Machine-learning estimates, not calculations

We ran surrogate r2SCAN+rVV10 on a CsCl-type VTc(100)/hexagonal TaB2(10-12) junction and found that its ideal work of separation is 5.86 J/m2.
We ran surrogate r2SCAN+rVV10 on a cubic BaMoO3(100)/antiferroelectric PbZrO3(001) junction (remark: this method failed a lab check: work of separation) and found that its ideal work of separation is 2.48 J/m2.